crystal, symmetry, method, interband part of Im ε(ω) at a photon energy of 0.5 eV
Mo₅Ga₂C₃, "R3̄m, rhombohedral", ML-r²SCAN, 54
Sr₄ZnGa, "P1̄, triclinic", ML-r²SCAN, 61
VNiIr₂, "P4/mmm, tetragonal", ML-r²SCAN, 56
Zr₅Au₄Ta, "P4/mmm, tetragonal", ML-r²SCAN, 95
Ag2InGe, P21/m, ML-r²SCAN, 87
MnPd12Au3, P4/mmm, ML-r²SCAN, 81
Mg₂Ag₅In₂, "Amm2, orthorhombic", ML-r²SCAN, 69
La2Pt4GeAs3, P-4m2, ML-r²SCAN, 54
MgZr6In3GaFe2Pt3, I4/mmm, ML-r²SCAN, 54
SiRh₂Zn, "Fm3̄m, cubic", ML-r²SCAN, 17.2
Os2ZnIn, P4/mmm, ML-r²SCAN, 51
Sc₆As₃PS₂, "C2/m, monoclinic", ML-r²SCAN, 2.64
Ba₂Ca₃LaRh₆N₆, "R3̄m, rhombohedral", ML-r²SCAN, 33.8
Pt₂AuGa₂, "P4/mbm, tetragonal", ML-r²SCAN, 37.0
Sr₂Al₄Si₃Ir₃Rh, "P1, triclinic", ML-r²SCAN, 42.9
Ba₂Cu₇As, "P4̄m2, tetragonal", ML-r²SCAN, 51
Ca₂Bi₃ZnSn₄, "P4̄m2, tetragonal", ML-r²SCAN, 56
AlIn₅Ir₃Rh₃, "P4/mmm, tetragonal", ML-r²SCAN, 48
Ba2PdNb3In4, P-4m2, ML-r²SCAN, 43.9
ThMn13Si2Ge3, I4/m, ML-r²SCAN, 65
Sc₆Sb₃PSe₂, "C2/m, monoclinic", ML-r²SCAN, 7.5
MgNi₆Rh₆, "R3̄m, rhombohedral", ML-r²SCAN, 142
CuSb, "C2/m, monoclinic", ML-r²SCAN, 42.3
Y3Ta2Nb7, Immm, ML-r²SCAN, 119
Au7Zn2Ge2, C2/m, ML-r²SCAN, 115
Re₃N₇, "P3̄1m, trigonal", ML-r²SCAN, 14.4
CsHf2Te3Se, P21/m, ML-r²SCAN, 2.91
V₄AuGaN₂, "P6̄m2, hexagonal", ML-r²SCAN, 63
CaRu₂GeSi, "I4mm, tetragonal", ML-r²SCAN, 36.0
CaMg2Al2, I4/mmm, ML-r²SCAN, 21.4
MnSiP₆, "C2/m, monoclinic", ML-r²SCAN, 9.6
Ni₈Ag₃Se₂, "Cmce, orthorhombic", ML-r²SCAN, 87